Formula & Space group & Case & Functional & Remark & Result \\
\hline
amorphous Si22.7La8.1Sc7.7O46.1N15.4 & - & - & ML-r2SCAN meta-GGA & a learned potential made the glass & predicted energy gap including band tails 3.36 eV \\
LaAl0.25Y0.75O3/BaSnO3 on Sr0.5Pb0.5HfO3(001) & - & - & an ML model of a dielectric-dependent hybrid+SOC & this method failed a lab check & valence band offset (LaAl0.25Y0.75O3 relative to BaSnO3) 0.56 eV \\
MgSnAsP & I212121 & C incorporated on the P sublattice (CP) & ML-r2SCAN+rVV10 with HSE06 band edges & further charges may be stable & (0/-1) level relative to the valence band maximum 0.14 eV \\
MgPd(110)/La2TiO5(001) interface & - & - & ML-r2SCAN+rVV10 with HSE06 band edges & this method failed a lab check & n-type Schottky barrier height 1.14 eV \\
ScB12 on SiGe(001) & - & - & ML-r2SCAN meta-GGA & - & specific interface energy γi 1.47 J m-2 \\
Ni2B & Pnnm & (110) surface & ML-r2SCAN meta-GGA & - & work function Φ 4.66 eV \\
NiRu6Zn & C2/m & - & ML-r2SCAN meta-GGA & - & formation energy per atom 0.07 eV per atom \\
K2BaP2O7 & P21/c & - & ML-r2SCAN+rVV10 & - & predicted band-gap energy 5.70 eV \\